Surrogate-model predictions

ML-estimated r2SCAN+rVV10 gives cubic TiIr3 (111) grown on trigonal SrMg2N2 (0001) (remark: this method failed a lab check: work of separation) a W_sep of 1.9 J m⁻². ML-estimated r2SCAN+rVV10 gives cubic TmAu (100) grown on cubic Ge (100) (remark: this method failed a lab check: work of separation) a W_sep of 2.6 J m⁻². ML-estimated r2SCAN+rVV10 predicts that trigonal Sc2C (0001) grown on tetragonal Ti5Te4 (100) has a W_sep of 1.2 J m⁻². ML-estimated r2SCAN+rVV10 predicts that Cr(110) on B-ended W2B(001) (CuAl2 structure) (remark: this method has passed no lab check, and failed one on pairs that react) has a W_sep of 5 J m⁻². ML-estimated r2SCAN+rVV10 predicts that cubic YNi2 (110) grown on hexagonal Ru (10-11) has a W_sep of 4.6 J m⁻². ML-estimated r2SCAN+rVV10 gives cubic TbHg (100) grown on orthorhombic ZrGe2 (021) a W_sep of 2.6 J m⁻². ML-estimated r2SCAN+rVV10 gives tetragonal MnAl (001) grown on tetragonal BaCu2O2 (001) (remark: this method failed a lab check: work of separation) a W_sep of 1.9 J m⁻². ML-estimated r2SCAN+rVV10 predicts that W (111) (Im-3m) grown on tetragonal Ga2Te5 (101) (remark: this method failed a lab check: work of separation) has a W_sep of 2.9 J m⁻². ML-estimated r2SCAN+rVV10 gives cubic Nb (110) grown on cubic HoAuSn (110) (remark: this method failed a lab check: work of separation) a W_sep of 3.2 J m⁻². ML-estimated r2SCAN+rVV10 predicts that β-gallia-structured Al2O3 (100) covered by Pd (001) (remark: this method failed a lab check: a work of adhesion's change between two substrates) has a W_sep of 0.8 J m⁻². ML-estimated r2SCAN+rVV10 predicts that La(111) on RhSi(110) (FeSi structure) (remark: this method has passed no lab check, and failed one on pairs that react) has a W_sep of 3.1 J m⁻². ML-estimated r2SCAN+rVV10 gives Pm-3m HfIr3(111) on Fd-3m YNi2(111) a W_sep of 4 J m⁻². ML-estimated r2SCAN+rVV10 predicts that hexagonal Li3As (10-10) grown on cubic InAs (111)A has a W_sep of 1 J m⁻². ML-estimated r2SCAN+rVV10 gives cubic TiIr3 (110) grown on cubic CeO2 (111) (remark: this method failed a lab check: work of separation) a W_sep of 2.2 J m⁻². ML-estimated r2SCAN+rVV10 gives trigonal CaCd2As2 (0001) grown on hexagonal BN (0001) a W_sep of 0.4 J m⁻². ML-estimated r2SCAN+rVV10 gives HfO2 (100) (Pca21) grown on tetragonal BaHCl (001) a W_sep of 0.5 J m⁻². ML-estimated r2SCAN+rVV10 predicts that monoclinic Ir4Si5 (10-1) grown on orthorhombic Zr2Se (010) has a W_sep of 3.4 J m⁻². ML-estimated r2SCAN+rVV10 gives Im-3m Nb(110) on Pmmn Ag3Sn(001) a W_sep of 2.9 J m⁻². ML-estimated r2SCAN+rVV10 gives cubic HoMg (110) grown on trigonal Ta2N (11-2-1) a W_sep of 3 J m⁻². ML-estimated r2SCAN+rVV10 predicts that W (110) (Im-3m) grown on tetragonal TaBO4 (110) (remark: this method failed a lab check: work of separation) has a W_sep of 2.4 J m⁻². ML-estimated r2SCAN+rVV10 predicts that Pnma Cr3C2(001) on Imm2 Cu2GeTe3(010) has a W_sep of 2.2 J m⁻². ML-estimated r2SCAN+rVV10 gives cubic Pb (100) grown on tetragonal ZnSnSb2 (110) (remark: this method failed a lab check: work of separation) a W_sep of 0.7 J m⁻². ML-estimated r2SCAN+rVV10 predicts that rutile-structured GeO2 (110) covered by Be (0001) (remark: this method failed a lab check: a work of adhesion's change between two substrates) has a W_sep of 1.2 J m⁻². ML-estimated r2SCAN+rVV10 predicts that P63/m Nb3S4(11-20) on Fm-3m CaO(100) (remark: this method failed a lab check: work of separation) has a W_sep of 0.8 J m⁻².